Machine-learning estimates, not calculations

Fm-3m ZrC(100) on top of Pnma Co2Si(001) by ML-r2SCAN+rVV10 → separation work 2.84 J/m2
Zn(0001) bonded to TiSi2(001) (C54 structure) by ML-r2SCAN+rVV10 (remark: this method has passed no lab check, and failed one on pairs that react) → ideal work of separation (W_sep) 1.88 J/m2
Fm-3m ThSe(100) on Fd-3m Ge(111) by ML-r2SCAN+rVV10 (remark: this method failed a lab check: work of separation) → separation work 1.65 J/m2
P63/mmc Sr(0001) on Pm-3m MgAg(110) by ML-r2SCAN+rVV10 → separation work 1.37 J/m2